Surrogate-model predictions

Q: What does ML-estimated HSE06 give for B on Si's site next to Cl on C's site in beta-SiC?
A: The binding energy (positive if they attract) (B_Si(-1) + Cl_C(+2) → B_Si–Cl_C(+1)) is 2.58 eV.

Task: estimate the ML-predicted HSE06 result for an extra Ni atom between lattice sites in the first coordination shell of La on the Hf sublattice in baddeleyite-type HfO2.
Answer: binding energy (positive if they attract) (Fermi level at the conduction band's bottom) 0.09 eV

Task: estimate the ML-estimated HSE06 result for Se on the N sublattice adjacent to substitutional Ga on the Al site in wurtzite AlN in P63mc.
Answer: binding energy of the neutral pair 0.34 eV

Q: What does ML-estimated HSE06 give for magnesium on the gallium site next to a missing gallium atom in wurtzite GaN?
A: The pair binding energy (Mg_Ga(-1) + v_Ga(0) → Mg_Ga–v_Ga(-1)) is 0.03 eV.

Q: What does ML-HSE06 give for the Fe_Al-C_i complex in α-Al2O3 in R-3c?
A: The binding energy of the -2 complex is 0.75 eV.

Q: What does estimated HSE06 give for B at a site normally held by Hf immediately neighbouring substitutional W on the Hf site in Hf0.5Zr0.5O2 in hafnia's polar orthorhombic form, with Hf and Zr in alternate (001) planes?
A: The binding energy (positive if they attract) (B_Hf(-1) + W_Hf(0) → B_Hf–W_Hf(-1)) is 0.25 eV.

Q: What does ML-HSE06 give for substitutional Sn on the Ga site adjacent to P occupying one As site in zinc-blende GaAs?
A: The binding energy of the neutral pair is 0.01 eV.